# Surrogate-model predictions for possibly hypothetical materials

ML-r²SCAN predicts that the (21-30) facet of strontium hafnate [P6<sub>3</sub>mc] (from the bulk band edges) has a valence band maximum below the vacuum level of 5.3 eV.
ML-r²SCAN+U gives Ti15SiO32 [P1] an estimated band gap of 2.7 eV.
ML-r²SCAN+rVV10 predicts that monoclinic C₃H₃F₃LiNO₃Se [P2₁/c] has a conduction-band effective mass of 7 m_0.
ML-r²SCAN gives S8 Ta4 Ti1 [P6<sub>3</sub>/mmc] a plasma frequency of 1.3 eV.